Task: estimate the ML-r2SCAN+rVV10 result for K3Ag3As2 [R-3m] (at 300 K).
Answer: frequency below which heat is carried (50%) 31.1 cm-1